Rough figures, taken from calculations and perturbed at random.

Entry for Sc2Si2O7(111) covered by Ru(0001) (remark: this method failed a lab check: a work of adhesion's change between two substrates): approximate r2SCAN+rVV10 interface separation energy = 1.4 J m-2.
Result for monolayer Sb2Te3 on In(001), approximate r2SCAN+rVV10 level, unrelaxed separation energy per unit area: 0.19 J m-2.
Here the maximum E_saddle among steps that move the dopant for Zn migration by the vacancy mechanism in Ga2O3 (C2/m, β-phase, on Ga's site, paired with a vacancy of Ga, charge -4) (remark: The guest and the vacancy have formal charges of one sign, so they may repel, and be kept together only by the definition) is given by approximate r2SCAN as 1.2 eV.
Note that the approximate r2SCAN lowest energy found at a separation of 4.57 Å relative to the nearest-neighbor pair (charge state +2) for a F_{O}-Al_{Zn} pair in B4 ZnO is about -0.50 eV.
For rutile-structured TiO2(110) covered by Pd(001), approximate r2SCAN+rVV10 with HSE06 band edges gives the ΦBn as 0.66 eV.
For the 2D heterostructure arsenene/ZrNI, approximate r2SCAN+rVV10 with HSE06 band edges gives the Ec(top layer) - Ec(bottom layer) as 0.39 eV.
Here the metastable (-2/-3) defect level below the bottom of the conduction band for interstitial O next to interstitial O in beta-Si3N4 (P63/m) (remark: O_i–O_i can rearrange into a lower defect) is given by approximate HSE06 as about 0.47 eV.
Estimated (+3/+1) defect level above the top of the valence band for As on N's site next to Zn on Ga's site in wurtzite GaN (P63mc) (remark: As_N–Zn_Ga(+3) can rearrange into a lower defect; As_N–Zn_Ga can rearrange into a lower defect) (approximate HSE06): about -0.03 eV.
Next is the 2D heterostructure WS2/Sb2Te2Se, where approximate r2SCAN+rVV10 with HSE06 band edges puts the Ec(top layer) - Ec(bottom layer) at about 1.06 eV.
Q: What is the approximate r2SCAN formation energy ΔEf per vacancy for diffusion of the Ti_{Au}-V_{Au} complex in Au (Fm-3m, #225, fcc)? A: 0.38 eV.
The approximate r2SCAN+rVV10 with HSE06 band edges number for the Ec(film) - Ec(substrate) of a film of Ba2ZnN2(110) on InNbO4(010) is -1.04 eV.
Here the association energy for neutral pair from neutral constituents (energy cost of separating the pair) for a Sb_{Si}-P_{Ge} pair in zinc-blende Si0.5Ge0.5 (chemically ordered alloy) is given by approximate HSE06 as about 1.0 eV.
System: S on O's site next to interstitial K in alpha-quartz SiO2 (P3221) (remark: the host may rearrange around S_O–K_i(0)); functional: approximate HSE06; association energy for neutral pair from neutral constituents (energy cost of separating the pair): 0.70 eV.
Q: What is the approximate r2SCAN energy barrier for three-dimensional migration for diffusion of the Sn_{Sc}-V_{Sc} complex in Sc2O3 (Ia-3, #206, bixbyite, doubly negative)? A: 2.64 eV.
Evaluating the segregation energy E_seg from the bulk for In in a void of the film (site 2, with 3 Ge and 4 Si as neighbours) at a contact of amorphous Ti0.50(Si,Ge)0.50 on Si0.5Ge0.5, sample 15 with approximate r2SCAN (VASP, relaxed, spin orbit: False) gives -1.0 eV.
In approximate HSE06, the (0/-2) defect level above the top of the valence band associated with a V_{In}-Zn_{Ga} pair in CuAu-type In0.5Ga0.5As (chemically ordered alloy) (remark: Zn_Ga–v_In(0) can rearrange into a lower defect; the host may rearrange around Zn_Ga–v_In(0); the host may rearrange around Zn_Ga–v_In(-2); at or just beyond a band edge in HSE06) is 0.3 eV.
Turning to sulfur replacing germanium or silicon at the interface of Si0.5Ge0.5 grown on (001)-oriented germanium (1.55×10¹⁴ cm⁻²) (remark: the alloy is an ordered stand-in), the approximate r2SCAN energy to move the dopant from the germanium interior to the Si0.5Ge0.5 interior amounts to -0.2 eV.
Using approximate r2SCAN+rVV10, we find that the interface separation energy for Au(111) on LaPO4(010) (monazite structure) (remark: this method failed a lab check: a work of adhesion's change between two substrates) is 0.84 J m-2.
